At the ML-r2SCANh level, BeHfO3 in R-3 (remark: without LO-TO splitting) shows a highest phonon wavenumber at q = 0 (without LO–TO splitting) of 816 cm^-1.